At the ML-DFT (r2SCAN) level, a (001)-oriented surface of monoclinic Ba$_{11}$Mg$_8$Bi$_{14}$ intermetallic [C2/m, no. 12] shows a surface energy σ of 0.5 J/m^2.
At the ML-DFT (r2SCAN) level, a (111)-oriented surface of cubic HfPt$_2$Zn intermetallic [Fm$\bar{3}$m, no. 225] shows a surface energy σ of 1.5 J/m^2.